Surrogate-model predictions

compound; space group; system; functional; binding energy (positive if they attract) (Fermi level at the conduction band's bottom) [eV]
4H-carborundum; P6₃mc; Sb-Ti pair (SbSi–TiSi); ML-estimated HSE06; 0.48